Estimates for ideal, clean interfaces

Task: estimate the ML-r2SCAN+rVV10 result for Nb(110) on top of Ni<sub>3</sub>Si(111).
Answer: work of interfacial separation 4.56 J/m²

Task: estimate the ML-r2SCAN+rVV10 result for PbZrO<sub>3</sub>(001) on top of ThOTe(001).
Answer: work of interfacial separation 0.55 J/m²

Task: estimate the ML-r2SCAN+rVV10 result for Pd<sub>3</sub>Te<sub>2</sub>(010) on top of NbAu<sub>2</sub>(10-10).
Answer: work of interfacial separation 3.41 J/m²

Q: What does ML-r2SCAN+rVV10 give for Au(100) on top of V<sub>6</sub>Si<sub>5</sub>(010)?
A: The work of interfacial separation is 3.18 J/m².